Machine-learning estimates, not calculations

Task: estimate the ML-HSE06 result for Mn on Hf's site next to Se on O's site in monoclinic HfO2 (P21/c).
Answer: binding energy associated with Mn_Hf(-2) + Se_O(0) → Mn_Hf–Se_O(-2) 0.89 eV